Rough figures, taken from calculations and perturbed at random.

According to approximate HSE, the binding energy of the complex (energy cost of separating the pair) for neutral pair from neutral constituents for Ga on Zr's site next to Sc on Zr's site in monoclinic ZrO2 (P21/c) (remark: the host may rearrange around Ga_Zr–Sc_Zr(0)) equals 1.35 eV.
Result for Al on Ge's site next to N on O's site in α-quartz GeO2 (P3121), approximate HSE level, binding energy of the complex (energy cost of separating the pair) for neutral pair from neutral constituents: 1.1 eV.
The approximate HSE binding energy of the complex (energy cost of separating the pair) for neutral pair from neutral constituents for Li on Zn's site next to interstitial F in InGaZnO4 (P2/m, an ordered alloy) (remark: Li_Zn–F_i(0) can rearrange into a lower defect; Li_Zn–F_i can rearrange into a lower defect; F_i can rearrange into a lower defect) is 0.9 eV.
Estimated valence band discontinuity ΔE$_{v}$ (positive if higher in HfSeS) for PtSTe/HfSeS bilayer (remark: this method failed a lab check: barrier for holes) (approximate r2SCAN+rVV10 with HSE06 band edges): about -1.17 eV.
In the case of Cu migration by the vacancy mechanism in Mo (Im-3m, bcc, on Mo's site, paired with a vacancy of Mo), the solute–vacancy binding energy E$_{b}$ (E$_{b}$ > 0 for attraction) from approximate r²SCAN is 0.18 eV.
Note on rhombohedral Bi$_{2}$Te$_{3}$ (0001) with a D03 LaMg$_{3}$ (100) overlayer (remark: this method failed a lab check: a barrier's change between two metals on one substrate): electron injection barrier with approximate r2SCAN+rVV10 with HSE06 band edges is about -0.85 eV.
The peak energy of the highest guest-atom jump obtained with approximate HSE for diffusion of the Sc$_\text{Mg}$-Va$_\text{Mg}$ complex in MgO (singly negative) is about 2.65 eV.
